Task: estimate the ML-HSE06 + SOC result for AlAs0.375Sb0.625/AlAs0.3125Sb0.6875 on GaSb(110) (remark: this method failed a lab check).
Answer: CBO (AlAs₀.₃₁₂₅Sb₀.₆₈₇₅ relative to AlAs₀.₃₇₅Sb₀.₆₂₅) 0.05 eV

Q: What does ML-r²SCAN give for the (101̄1) face of ZrC (P6₃/mmc)?
A: The specific surface energy is 2.30 J m⁻².

Q: What does ML-r2SCAN with HSE06 band edges give for YZn12 on ZnO(000-1) (remark: this method failed a lab check)?
A: The n-type Schottky barrier is 0.04 eV.

Task: estimate the ML-r2SCAN with HSE06 band edges result for the CuTe–InGaAs₂(001) interface (remark: this method failed a lab check).
Answer: n-type Schottky barrier -0.02 eV